ruthenium in cobalt at 900 K
functional: ML-DFT-r2SCAN
free energy of segregation to grain boundaries: -0.23 eV